At the ML-r2SCAN+rVV10 level, Zn$_4$Sb$_2$Ir$_2$S$_3$O$_3$ [P-1] (temperature: 300) shows an isotopically pure average lattice thermal conductivity at 300 K (r2SCAN, BTE) of 5 W m-1 K-1.
According to ML-r2SCAN, RbKSbF$_5$ [Cmcm] (T/K = 300) has a k$_L$ (no isotope scattering) of 0.8 W m-1 K-1.
According to ML-r2SCAN, Er7Cu3Se6S6 [Pmc21] (temperature: 300) has an isotopically pure average lattice thermal conductivity at 300 K (r2SCAN, BTE) of 1.4 W m-1 K-1.
At the ML-r2SCAN+rVV10 level, calcium telluride [P-62m] (T/K = 300) shows a k$_L$ (no isotope scattering) of 4 W m-1 K-1.
At the ML-r2SCAN+rVV10 level, Zn$_2$Cd$_6$Ga$_7$Ag$_3$S$_{20}$ [I-42m] (T/K = 300) shows a k$_L$ (no isotope scattering) of 1.7 W m-1 K-1.
At the ML-r2SCAN level, Ge$_4$O$_5$N$_2$ [I4cm] (T/K = 300) shows a k$_L$ (no isotope scattering) of 7 W m-1 K-1.
According to ML-r2SCAN, Li2ZnGeSeS3 [Cm] has an isotopically pure average lattice thermal conductivity at 300 K (r2SCAN, BTE) of 9 W m-1 K-1.
At the ML-r2SCAN level, Sr3CdO4 [R-3] (temperature: 300) shows an isotopically pure average lattice thermal conductivity at 300 K (r2SCAN, BTE) of 4 W m-1 K-1.
According to ML-r2SCAN, Zr$_2$Pd$_2$GaAs [Cc] (T/K = 300) has a k$_L$ (no isotope scattering) of 7 W m-1 K-1.
At the ML-r2SCAN+U level, Ni$_2$CrO$_4$Cl [Pbcm] (T/K = 300) shows a k$_L$ (no isotope scattering) of 7 W m-1 K-1.
At the ML-r2SCAN level, Sr$_3$Hf$_2$Zr$_2$CO$_{13}$ [C2] shows an isotopically pure average lattice thermal conductivity at 300 K (r2SCAN, BTE) of 2.4 W m-1 K-1.
At the ML-r2SCAN level, CaTh2HgMo6O24 [P63/m] (at 300 K) shows a k$_L$ (no isotope scattering) of 1.0 W m-1 K-1.
According to ML-r2SCAN, Sr$_3$YFeN$_4$ [P2$_1$/m] (T/K = 300) has a k$_L$ (no isotope scattering) of 3 W m-1 K-1.
At the ML-r2SCAN level, Cs$_2$Li$_2$SiSe$_4$ [P-1] shows an isotopically pure average lattice thermal conductivity at 300 K (r2SCAN, BTE) of 0.5 W m-1 K-1.
At the ML-r2SCAN level, Tb$_2$Zn$_2$O$_5$ [Pbam] (T/K = 300) shows a k$_L$ (no isotope scattering) of 3 W m-1 K-1.
According to ML-r2SCAN+rVV10, KSi$_2$P$_3$ [C2/c] has an isotopically pure average lattice thermal conductivity at 300 K (r2SCAN, BTE) of 2.9 W m-1 K-1.
According to ML-r2SCAN+U, Ta$_5$O$_{12}$ [C2] (T/K = 300) has a k$_L$ (no isotope scattering) of 4 W m-1 K-1.
According to ML-r2SCAN, Sr3Rh(ON)3 [P63/m] has an isotopically pure average lattice thermal conductivity at 300 K (r2SCAN, BTE) of 1.8 W m-1 K-1.
According to ML-r2SCAN, RaZrO$_3$ [Pm-3m] (temperature: 300) has an isotopically pure average lattice thermal conductivity at 300 K (r2SCAN, BTE) of 8 W m-1 K-1.
According to ML-r2SCAN, yttrium oxytelluride [I4/mmm] (temperature: 300) has an isotopically pure average lattice thermal conductivity at 300 K (r2SCAN, BTE) of 7 W m-1 K-1.
At the ML-r2SCAN+rVV10 level, Na$_5$CuAg$_4$S$_5$ [P2$_1$/c] (T/K = 300) shows a k$_L$ (no isotope scattering) of 0.7 W m-1 K-1.
According to ML-r2SCAN+rVV10, In$_3$YAs$_4$ [P-43m] has an isotopically pure average lattice thermal conductivity at 300 K (r2SCAN, BTE) of 7 W m-1 K-1.
At the ML-r2SCAN+rVV10 level, LiSi$_2$As$_3$ [Cmc2$_1$] (temperature: 300) shows an isotopically pure average lattice thermal conductivity at 300 K (r2SCAN, BTE) of 15 W m-1 K-1.
According to ML-r2SCAN+U, VW$_2$O$_6$ [C2/m] (T/K = 300) has a k$_L$ (no isotope scattering) of 16 W m-1 K-1.